Approximate values: calculated results with some random noise added.

This section concerns substitutional S on the N site adjacent to substitutional Fe on the Ga site in wurtzite GaN, whose pairing energy for neutral defects (energy released on pairing) in approximate hybrid DFT (HSE06) is 0.96 eV.
For Ga on Ti's site next to interstitial H in rutile TiO2 (P42/mnm) (remark: sensitive to the host's soft mode), approximate hybrid DFT (HSE06) gives the pairing energy for neutral defects (energy released on pairing) as about 3.04 eV.
If you need the conduction band offset ΔEc (positive if lower in In0.5Ga0.5As) for In0.5Ga0.5As/InP on InP(110), approximate HSE06 with spin–orbit coupling gives about 0.5 eV.
Approximate hybrid DFT (HSE06) pairing energy for neutral defects (energy released on pairing) for substitutional Ti on the Zr site adjacent to substitutional Sr on the Zr site in m-ZrO2 (remark: the host may rearrange around Sr_Zr–Ti_Zr(0); the host may rearrange around Sr_Zr(0)): 0.8 eV.
Estimated energy to transfer the dopant from the In0.5Ga0.5As interior to the interface for the In0.5Al0.5As/In0.5Ga0.5As(001) heterojunction with an interfacial Bi_As defect (0.72×10¹⁴ atoms/cm²) (approximate DFT (r2SCAN)): about -0.01 eV.
